In0.0625Ga0.9375P0.5625Sb0.4375/Al0.4375Ga0.5625As0.9375Sb0.0625 on GaAs(110); ML-HSE06 + spin-orbit coupling (remark: this method failed a lab check); VBO (first layer − the second layer): 0.47 eV
CdSe/AlAs0.1875Sb0.8125 on GaSb(110); ML-HSE06 + spin-orbit coupling (remark: this method failed a lab check); VBO (first layer − the second layer): -1.14 eV
interface of In$_{0.25}$Al$_{0.125}$Ga$_{0.625}$As with In$_{0.5}$Al$_{0.4375}$Ga$_{0.0625}$P, strained to Al$_{0.125}$Ga$_{0.875}$P (001); ML-HSE06 + spin-orbit coupling (remark: this method failed a lab check); VBO (first layer − the second layer): 0.81 eV
interface of AlSb with AlP, strained to GaSb (001); ML-HSE06 + spin-orbit coupling (remark: this method failed a lab check); VBO (first layer − the second layer): 0.58 eV
interface of Al$_{0.5625}$Ga$_{0.4375}$As$_{0.3125}$P$_{0.6875}$ with Si$_{0.0625}$Ge$_{0.9375}$, strained to GaAs (001); ML-HSE06 + spin-orbit coupling (remark: this method failed a lab check); VBO (first layer − the second layer): -1.11 eV
In0.625Ga0.375As/In0.875Al0.0625Ga0.0625As on InP(110); ML-HSE06 + spin-orbit coupling (remark: this method failed a lab check); VBO (first layer − the second layer): -0.07 eV
interface of In$_{0.6875}$Ga$_{0.3125}$As with In$_{0.0625}$Al$_{0.9375}$As$_{0.9375}$Sb$_{0.0625}$, strained to In$_{0.625}$Al$_{0.375}$As (001); ML-HSE06 + spin-orbit coupling (remark: this method failed a lab check); VBO (first layer − the second layer): 0.26 eV
interface of Ge with Si$_{0.96875}$Ge$_{0.03125}$, strained to GaAs (001); ML-HSE06 + spin-orbit coupling (remark: this method failed a lab check); VBO (first layer − the second layer): 0.59 eV
interface of Al$_{0.3125}$Ga$_{0.6875}$As$_{0.5625}$P$_{0.4375}$ with In$_{0.5}$Al$_{0.1875}$Ga$_{0.3125}$P, strained to GaAs (001); ML-HSE06 + spin-orbit coupling (remark: this method failed a lab check); VBO (first layer − the second layer): 0.28 eV
interface of In$_{0.25}$Ga$_{0.75}$As$_{0.5}$P$_{0.5}$ with InP, strained to GaAs (001); ML-HSE06 + spin-orbit coupling (remark: this method failed a lab check); VBO (first layer − the second layer): 0.10 eV
interface of Zn$_{0.3125}$Cd$_{0.5}$Mg$_{0.1875}$Se with In$_{0.0625}$Al$_{0.9375}$As, strained to InP (001); ML-HSE06 + spin-orbit coupling (remark: this method failed a lab check); VBO (first layer − the second layer): -0.71 eV
interface of In$_{0.8125}$Ga$_{0.1875}$As$_{0.75}$Sb$_{0.25}$ with GaAs, strained to InP (001); ML-HSE06 + spin-orbit coupling (remark: this method failed a lab check); VBO (first layer − the second layer): 0.26 eV